Estimates for ideal, clean interfaces

YbIn(111) (Pm-3m)/CaPtO3(001) (Cmcm) by surrogate r2SCAN+rVV10 (remark: this method failed a lab check: work of separation) → interface separation energy 3.16 J m-2